{"compound": "Fr₂IrICl₅", "space_group": "I4mm, tetragonal", "method": "ML-r2SCAN+rVV10", "splitting between the top valence band and the next same-spin band [eV]": 0.010}
{"compound": "Zn₂InVO₆ (zinc indium vanadium oxide)", "space_group": "C2/c, monoclinic", "method": "ML-DFT (r2SCAN)", "splitting between the top valence band and the next same-spin band [eV]": 0.016}
{"compound": "CoCrWO₆ (cobalt chromium tungsten oxide)", "space_group": "P4₂nm, tetragonal", "method": "ML-r2SCAN+U", "splitting between the top valence band and the next same-spin band [eV]": 0.004}
{"compound": "Ba2Mg6NiTe3O18", "space_group": "I4/m", "method": "ML-r2SCAN+U", "splitting between the top valence band and the next same-spin band [eV]": 0.048}
{"compound": "Sc2MoO6", "space_group": "P-31m", "method": "ML-r2SCAN+U", "splitting between the top valence band and the next same-spin band [eV]": 0.123}
{"compound": "KScVBr6", "space_group": "C2", "method": "ML-r2SCAN+U+rVV10", "splitting between the top valence band and the next same-spin band [eV]": 0.007}
{"compound": "NaCaCeCl₆ (sodium calcium cerium chloride)", "space_group": "P-31c, trigonal", "method": "ML-r2SCAN+U", "splitting between the top valence band and the next same-spin band [eV]": 0.000}
{"compound": "CaNpO4", "space_group": "R-3m", "method": "ML-DFT (r2SCAN)", "splitting between the top valence band and the next same-spin band [eV]": 0.788}
{"compound": "Sr₃Ti₃CrPbO₁₃", "space_group": "Cc, monoclinic", "method": "ML-DFT (r2SCAN)", "splitting between the top valence band and the next same-spin band [eV]": 0.015}
{"compound": "Cs4TiOsCl8F4", "space_group": "P-1", "method": "ML-r2SCAN+rVV10", "splitting between the top valence band and the next same-spin band [eV]": 0.569}
{"compound": "RbNpTe₂ (rubidium neptunium telluride)", "space_group": "R-3m, rhombohedral", "method": "ML-r2SCAN+rVV10", "splitting between the top valence band and the next same-spin band [eV]": 0.048}
{"compound": "ZnVO(AuO4)", "space_group": "C2/c", "method": "ML-r2SCAN+U", "splitting between the top valence band and the next same-spin band [eV]": 0.140}
{"compound": "La₃Fe₃N₅ (lanthanum iron nitride)", "space_group": "P-1, triclinic", "method": "ML-DFT (r2SCAN)", "splitting between the top valence band and the next same-spin band [eV]": 0.098}
{"compound": "CeYTeSeF₂", "space_group": "P4mm, tetragonal", "method": "ML-DFT (r2SCAN)", "splitting between the top valence band and the next same-spin band [eV]": 0.218}
{"compound": "V₂(PO₄)₃", "space_group": "P2₁/c, monoclinic", "method": "ML-r2SCAN+U", "splitting between the top valence band and the next same-spin band [eV]": 0.000}
{"compound": "FrCrCa₂Cl₈ (francium chromium calcium chloride)", "space_group": "P-3, trigonal", "method": "ML-r2SCAN+U+rVV10", "splitting between the top valence band and the next same-spin band [eV]": 0.014}
{"compound": "NiICl", "space_group": "P6₃mc, hexagonal", "method": "ML-r2SCAN+U+rVV10", "splitting between the top valence band and the next same-spin band [eV]": 0.005}
{"compound": "Gd₂Zr₄Ga₆Mo₃O₂₉", "space_group": "Pca2₁, orthorhombic", "method": "ML-r2SCAN+U", "splitting between the top valence band and the next same-spin band [eV]": 0.000}
{"compound": "Mg4MnTe5", "space_group": "I-4", "method": "ML-r2SCAN+rVV10", "splitting between the top valence band and the next same-spin band [eV]": 0.006}
{"compound": "Sr₄Fe₃Se₁₀ (strontium iron selenide)", "space_group": "C2, monoclinic", "method": "ML-r2SCAN+rVV10", "splitting between the top valence band and the next same-spin band [eV]": 0.069}
{"compound": "Cd₂FeMnO₅ (cadmium iron manganese oxide)", "space_group": "Pnma, orthorhombic", "method": "ML-r2SCAN+U", "splitting between the top valence band and the next same-spin band [eV]": 0.007}
{"compound": "Sn3CrO6", "space_group": "R-3", "method": "ML-r2SCAN+U", "splitting between the top valence band and the next same-spin band [eV]": 0.096}
{"compound": "Os(Se₂O₅)(SeO₄)", "space_group": "Cc, monoclinic", "method": "ML-DFT (r2SCAN)", "splitting between the top valence band and the next same-spin band [eV]": 0.041}
{"compound": "CsPuH2F8", "space_group": "P-1", "method": "ML-r2SCAN+rVV10", "splitting between the top valence band and the next same-spin band [eV]": 0.076}
{"compound": "Hf₃Cr₃Ag₃Sn₂Se₁₆", "space_group": "Imma, orthorhombic", "method": "ML-DFT (r2SCAN)", "splitting between the top valence band and the next same-spin band [eV]": 0.005}
{"compound": "RbVO(AsO4)", "space_group": "Pna21", "method": "ML-r2SCAN+U", "splitting between the top valence band and the next same-spin band [eV]": 0.000}
{"compound": "CoMnV2O8", "space_group": "P-3", "method": "ML-r2SCAN+U", "splitting between the top valence band and the next same-spin band [eV]": 0.027}
{"compound": "TlMnInCl6", "space_group": "P312", "method": "ML-r2SCAN+U+rVV10", "splitting between the top valence band and the next same-spin band [eV]": 0.150}
{"compound": "Cs₄YPu₃S₈ (cesium yttrium plutonium sulfide)", "space_group": "P31m, trigonal", "method": "ML-DFT (r2SCAN)", "splitting between the top valence band and the next same-spin band [eV]": 0.008}
{"compound": "C₂₀H₁₆Br₂CuP₈S₂", "space_group": "P-1, triclinic", "method": "ML-r2SCAN+rVV10", "splitting between the top valence band and the next same-spin band [eV]": 0.176}
{"compound": "CsPuO2(AsO4)", "space_group": "P-1", "method": "ML-DFT (r2SCAN)", "splitting between the top valence band and the next same-spin band [eV]": 0.065}
{"compound": "Y₂VO₅ (yttrium vanadium oxide)", "space_group": "Pna2₁, orthorhombic", "method": "ML-r2SCAN+U", "splitting between the top valence band and the next same-spin band [eV]": 0.000}